Estimates from a network trained on simulations for materials that may not exist (not first-principles results):

| Crystal | Symmetry | Theory | Drude plasma frequency [eV] |
|---|---|---|---|
| Mg2Al10Pd | I41/amd | ML-DFT-r2SCAN | 4.6 |
| rhombohedral Y$_{10}$ZrZn$_6$In$_2$Rh | R$\bar{3}$, #148 | ML-DFT-r2SCAN | 2.2 |
| tetragonal Mn$_2$FeZnTe (manganese iron zinc telluride) | P4/mmm, #123 | ML-DFT-r2SCAN | 2.5 |
| triclinic intermetallic CaCo$_3$Ru | P1, #1 | ML-DFT-r2SCAN | 2.7 |
| tetragonal Sc$_4$SnTe$_2$ (scandium tin telluride) | I$\bar{4}$2d, #122 | ML-DFT-r2SCAN | 1.4 |
| tetragonal intermetallic HfZrMo | I4mm, #107 | ML-DFT-r2SCAN | 4.5 |
| triclinic Ca$_2$HfZr$_2$ZnAu$_2$N$_2$ | P1, #1 | ML-DFT-r2SCAN | 2.6 |
| monoclinic La$_2$BiO$_5$ (lanthanum bismuth oxide) | P2$_1$/c, #14 | ML-DFT-r2SCAN | 0.8 |
| Ti2NiIn | P4/mmm | ML-DFT-r2SCAN | 3.5 |
| tetragonal RuAgAs (ruthenium silver arsenide) | P4mm, #99 | ML-DFT-r2SCAN | 2.9 |
| tetragonal intermetallic Mg$_{14}$AgIn | P4/mmm, #123 | ML-DFT-r2SCAN | 6.6 |
| orthorhombic intermetallic La$_5$Y$_3$Zr$_{10}$Pt$_3$ | I222, #23 | ML-DFT-r2SCAN | 2.0 |